According to ML-HSE06+SOC, the interface of In0.375Ga0.625As0.375Sb0.625 with In0.125Al0.4375Ga0.4375Sb, pseudomorphic on GaSb(110) (remark: this method failed a lab check) has an electron barrier from the first layer into the second of 0.83 eV.
At the ML-HSE06+SOC level, the interface of InGaSb (In fraction 0.3125) with In0.9375Ga0.0625As0.9375Sb0.0625, pseudomorphic on InAs(001) (remark: this method failed a lab check) shows an electron barrier from the first layer into the second of -0.81 eV.
At the ML-HSE06+SOC level, the interface of InGaP (In fraction 0.5) with InGaAs (In fraction 0.1875), pseudomorphic on MgS(001) (remark: this method failed a lab check) shows an electron barrier from the first layer into the second of -0.35 eV.
According to ML-HSE06+SOC, the interface of AlGaAs (Al fraction 0.0625) with In0.25Al0.75As0.75Sb0.25, pseudomorphic on InP(001) (remark: this method failed a lab check) has an electron barrier from the first layer into the second of 0.64 eV.
According to ML-HSE06+SOC, the interface of SiGe (Ge fraction 0.84375) with ZnSSe (Se fraction 0.625), pseudomorphic on Si0.375Ge0.625(001) (remark: this method failed a lab check) has an electron barrier from the first layer into the second of -0.02 eV.
According to ML-HSE06+SOC, InAs0.1875P0.4375Sb0.375/In0.8125Al0.1875As0.9375P0.0625 on InP(001) (remark: this method failed a lab check) has an electron barrier from the first layer into the second of -0.08 eV.
According to ML-HSE06+SOC, the interface of InAlAs (In fraction 0.875) with InAlAs (In fraction 0.4375), pseudomorphic on InP(001) (remark: this method failed a lab check) has an electron barrier from the first layer into the second of 0.60 eV.
According to ML-HSE06+SOC, Al0.5Ga0.5As/In0.625Al0.3125Ga0.0625P on Ge(110) (remark: this method failed a lab check) has an electron barrier from the first layer into the second of -0.14 eV.
At the ML-HSE06+SOC level, In0.3125Ga0.6875As/Al0.375Ga0.625As0.9375Sb0.0625 on GaAs(110) (remark: this method failed a lab check) shows an electron barrier from the first layer into the second of 0.52 eV.
At the ML-HSE06+SOC level, the interface of In0.3125Al0.3125Ga0.375P with Zn0.9375Mg0.0625S0.3125Se0.6875, pseudomorphic on GaAs(001) (remark: this method failed a lab check) shows an electron barrier from the first layer into the second of -0.09 eV.
At the ML-HSE06+SOC level, the interface of GaAsP (P fraction 0.75) with InGaP (In fraction 0.1875), pseudomorphic on GaAs(110) (remark: this method failed a lab check) shows an electron barrier from the first layer into the second of 0.04 eV.
According to ML-HSE06+SOC, the interface of AlGaN (Al fraction 0.4375) with InAlN (In fraction 0.375), pseudomorphic on GaN(0001) (remark: this method failed a lab check) has an electron barrier from the first layer into the second of -0.92 eV.
According to ML-HSE06+SOC, the interface of In0.1875Al0.125Ga0.6875As0.5P0.5 with In0.3125Ga0.6875As0.125P0.875, pseudomorphic on Al0.9375Ga0.0625P(110) (remark: this method failed a lab check) has an electron barrier from the first layer into the second of 0.01 eV.
According to ML-HSE06+SOC, the interface of InGaAs (In fraction 0.5625) with GaAsP (P fraction 0.1875), pseudomorphic on GaP(110) (remark: this method failed a lab check) has an electron barrier from the first layer into the second of 0.63 eV.
According to ML-HSE06+SOC, Si0.125Ge0.875/GaAs0.875P0.125 on Si0.5Ge0.5(110) (remark: this method failed a lab check) has an electron barrier from the first layer into the second of 0.13 eV.
According to ML-HSE06+SOC, the interface of CdSSe (Se fraction 0.375) with MgTe, pseudomorphic on ZnTe(001) (remark: this method failed a lab check) has an electron barrier from the first layer into the second of 1.69 eV.
According to ML-HSE06+SOC, the interface of AlGaP (Al fraction 0.75) with GaSb, pseudomorphic on GaSb(110) (remark: this method failed a lab check) has an electron barrier from the first layer into the second of 0.65 eV.
At the ML-HSE06+SOC level, the interface of InGaAs (In fraction 0.1875) with In0.125Al0.8125Ga0.0625P, pseudomorphic on AlAs0.6875Sb0.3125(001) (remark: this method failed a lab check) shows an electron barrier from the first layer into the second of 0.22 eV.
At the ML-HSE06+SOC level, the interface of AlAsP (P fraction 0.4375) with Al0.3125Ga0.6875P0.625Sb0.375, pseudomorphic on GaAs0.8125P0.1875(001) (remark: this method failed a lab check) shows an electron barrier from the first layer into the second of 0.34 eV.
At the ML-HSE06+SOC level, the interface of In0.0625Ga0.9375As0.625Sb0.375 with AlAsP (P fraction 0.4375), pseudomorphic on Al0.9375Ga0.0625As(001) (remark: this method failed a lab check) shows an electron barrier from the first layer into the second of -0.17 eV.
According to ML-HSE06+SOC, In0.25Ga0.75P/Al0.75Ga0.25P on GaAs(001) (remark: this method failed a lab check) has an electron barrier from the first layer into the second of -0.43 eV.
At the ML-HSE06+SOC level, the interface of ZnSSe (Se fraction 0.625) with In0.125Al0.875As0.6875Sb0.3125, pseudomorphic on Ge(110) (remark: this method failed a lab check) shows an electron barrier from the first layer into the second of 0.04 eV.
According to ML-HSE06+SOC, In0.125Ga0.875As0.1875P0.8125/AlP on GaAs(001) (remark: this method failed a lab check) has an electron barrier from the first layer into the second of -0.53 eV.
At the ML-HSE06+SOC level, the interface of Hg0.625Zn0.375S0.8125Te0.1875 with HgZnSe (Hg fraction 0.5), pseudomorphic on Zn0.0625Cd0.9375S(001) (remark: this method failed a lab check) shows an electron barrier from the first layer into the second of 0.02 eV.
At the ML-HSE06+SOC level, the interface of SiGe (Ge fraction 0.375) with SiGe (Ge fraction 0.3125), pseudomorphic on Ge(001) (remark: this method failed a lab check) shows an electron barrier from the first layer into the second of -0.06 eV.
At the ML-HSE06+SOC level, In0.125Al0.875As0.625P0.375/Ge on Si0.6875Ge0.3125(001) (remark: this method failed a lab check) shows an electron barrier from the first layer into the second of 0.24 eV.
At the ML-HSE06+SOC level, In0.3125Ga0.6875As0.6875P0.3125/In0.6875Ga0.3125As0.1875P0.8125 on GaP(001) (remark: this method failed a lab check) shows an electron barrier from the first layer into the second of -0.10 eV.
At the ML-HSE06+SOC level, AlP/Al0.25Ga0.75As0.1875P0.8125 on AlP(001) (remark: this method failed a lab check) shows an electron barrier from the first layer into the second of 0.47 eV.
At the ML-HSE06+SOC level, the interface of GeSn (Sn fraction 0.0625) with SiGe (Ge fraction 0.1875), pseudomorphic on Ge(001) (remark: this method failed a lab check) shows an electron barrier from the first layer into the second of -0.59 eV.
According to ML-HSE06+SOC, the interface of InGaSb (In fraction 0.5) with InAlAs (In fraction 0.8125), pseudomorphic on GaAs(001) (remark: this method failed a lab check) has an electron barrier from the first layer into the second of -0.18 eV.
At the ML-HSE06+SOC level, Zn0.3125Cd0.6875Se/Hg0.125Mg0.875Se on InP(001) (remark: this method failed a lab check) shows an electron barrier from the first layer into the second of 0.57 eV.
At the ML-HSE06+SOC level, the interface of In0.6875Ga0.3125As0.625P0.375 with In0.5Al0.5As0.1875P0.8125, pseudomorphic on In0.9375Ga0.0625P(110) (remark: this method failed a lab check) shows an electron barrier from the first layer into the second of 0.59 eV.